Estimates, from a fitted model

For each compound: ML-estimated bulk modulus K [gigapascals]; ML-estimated Debye temperature [kelvin]; ML-estimated maximum zone-centre phonon frequency [cm⁻¹]
Mn0.88Ni2.01As0.75Sb0.25: 130 264 274
Ta4I3: 41 147 228
Zn(CCo)2: 180 489 900
orthorhombic CaGeS3 (#62): 40 299 430
AuBrCl6: 9 124 436
NaTi2Zn6: 78 322 290
SbRu2: 190 301 269
Yb0.02Zr0.98Mg: 63 304 258
Cu2Mn3S8: 73 330 390
CsLi4H3SN2O2: 22 316 2385
Mg6Re3P11: 90 397 465
Sr0.96Ru4Sb10.746P1.194: 100 279 304
Ru7C3: 310 458 658
Tm2GeO5: 100 384 847
Ag5AsF2: 68 164 293
Ca5P9: 51 411 459